| compound | method | remark | Φ_Bn [eV] |
|---|---|---|---|
| P63/mmc Ho(10-11) on P63mc AlN(10-10) | ML-r²SCAN+rVV10 with HSE06 band edges | this method failed a lab check; 4f levels left out | 2.29 |
| I4/mmm MoSi2(110) on R-3m NaTlO2(10-14) | ML-r²SCAN+rVV10 with HSE06 band edges | this method failed a lab check | -0.49 |
| Hf(10-10) (P6₃/mmc)/TiS₂(0001) (P-3m1) contact | ML-r²SCAN+rVV10 with HSE06 band edges | this method failed a lab check | 0.18 |
| Nb₃Se₄(10-10) (P6₃/m)/BiF₃(100) (Pnma) contact | ML-r²SCAN+rVV10 with HSE06 band edges | this method failed a lab check | 1.36 |
| Ca(100) (Fm-3m)/Dy₂O₃(110) (Ia-3) contact | ML-r²SCAN+rVV10 with HSE06 band edges | this method failed a lab check; 4f levels left out | 0.74 |
| FePt(001) (P4/mmm)/CaMg₂Bi₂(0001) (P-3m1) contact | ML-r²SCAN+rVV10 with HSE06 band edges | this method failed a lab check | 0.45 |
| AuSn(10-10) (P6₃/mmc)/NiBr₂(0001) (R-3m) contact | ML-r²SCAN+rVV10 with HSE06 band edges | this method failed a lab check | 1.03 |
| VB(010) (Cmcm)/Ga₂AsP(100) (P-4m2) [zincblende (110)] contact | ML-r²SCAN+rVV10 with HSE06 band edges | this method failed a lab check | 1.11 |
| C(0001) (P6₃/mmc)/IrAs₃(100) (Im-3) contact | ML-r²SCAN+rVV10 with HSE06 band edges | this method failed a lab check | 0.66 |
| Pm-3m TbZn(100) on P-4m2 CdZnTe2(001) [zincblende (100)] | ML-r²SCAN+rVV10 with HSE06 band edges | this method failed a lab check; 4f levels left out | 0.48 |
| Pt₃Ge(101) (I4/mcm)/InSbS₃(001) (Pnma) contact | ML-r²SCAN+rVV10 with HSE06 band edges | this method failed a lab check | 0.59 |
| ZrRh₃(100) (Pm-3m)/ScAuSn(110) (F-43m) contact | ML-r²SCAN+rVV10 with HSE06 band edges | this method failed a lab check | 0.32 |
| HoS(100) (Fm-3m)/InGaO₃(0001) (P6₃/mmc) contact, fit 4 | ML-r²SCAN+rVV10 with HSE06 band edges | this method failed a lab check; 4f levels left out | -0.51 |
| RuO₂(110) (P4₂/mnm)/PbSe(100) (Fm-3m) contact | ML-r²SCAN+rVV10 with HSE06 band edges | this method failed a lab check | 0.23 |
| Fm-3m LaSb(100) on Fm-3m YN(100) | ML-r²SCAN+rVV10 with HSE06 band edges | this method failed a lab check | 0.10 |
| I41/amd Sn(100) on Pnma GeS(001) | ML-r²SCAN+rVV10 with HSE06 band edges | this method failed a lab check | 1.04 |
| P63/mmc Os(0001) on I4/mcm KN3(100) | ML-r²SCAN+rVV10 with HSE06 band edges | this method failed a lab check | 2.61 |
| PtSb(10-11) (P6₃/mmc)/KPrTe₂(10-14) (R-3m) contact | ML-r²SCAN+rVV10 with HSE06 band edges | this method failed a lab check; 4f levels left out | 0.80 |
| Fm-3m NdSb(100) on F-43m SiGe(110) | ML-r²SCAN+rVV10 with HSE06 band edges | this method failed a lab check; 4f levels left out | 0.73 |
| Cr(100) (Im-3m)/IrSb₃(110) (Im-3) contact, fit 2 | ML-r²SCAN+rVV10 with HSE06 band edges | this method failed a lab check | 0.80 |
| Bi₂Ir₂O₇(100) (Fd-3m)/SiO₂(01-11) (P3₂21) contact | ML-r²SCAN+rVV10 with HSE06 band edges | this method failed a lab check | 3.84 |
| NbIr(110) (P4/mmm)/Sr₄As₂O(101) (I4/mmm) contact, fit 3 | ML-r²SCAN+rVV10 with HSE06 band edges | this method failed a lab check | 0.18 |
| NbN(100) (Fm-3m)/AlGaAs₂(001) (P-4m2) [zincblende (100)] contact | ML-r²SCAN+rVV10 with HSE06 band edges | this method failed a lab check | 0.92 |
| MoTe₂(001) (P2₁/m)/Ba₃Nb₂O₈(01-12) (R-3m) contact | ML-r²SCAN+rVV10 with HSE06 band edges | this method failed a lab check | 3.71 |
| ZrB₂(10-11) (P6/mmm)/CaO(100) (Fm-3m) contact, fit 2 | ML-r²SCAN+rVV10 with HSE06 band edges | this method failed a lab check | 2.08 |
| P63/mcm Zr5Si3(0001) on F-43m YPtSb(110) | ML-r²SCAN+rVV10 with HSE06 band edges | this method failed a lab check | 0.73 |
| PtIn₂(110) (Fm-3m)/HfSe₂(0001) (P-3m1) contact | ML-r²SCAN+rVV10 with HSE06 band edges | this method failed a lab check | 0.19 |
| Pm-3m HoMg(110) on F-43m InSb(110) | ML-r²SCAN+rVV10 with HSE06 band edges | this method failed a lab check; 4f levels left out | -0.27 |
| WSi₂(001) (I4/mmm)/MgAl₂O₄(110) (Fd-3m) contact | ML-r²SCAN+rVV10 with HSE06 band edges | this method failed a lab check | 3.02 |
| Cu(111) (Fm-3m)/Dy₂O₃(110) (Ia-3) contact | ML-r²SCAN+rVV10 with HSE06 band edges | this method failed a lab check; 4f levels left out | 2.22 |
| Pnma NiGe(001) on Fm-3m BaO(100), fit 2 | ML-r²SCAN+rVV10 with HSE06 band edges | this method failed a lab check | 0.65 |
| Pm-3n Mo3Ge(111) on P63mc PbI2(0001) [4H polytype] | ML-r²SCAN+rVV10 with HSE06 band edges | this method failed a lab check | -0.30 |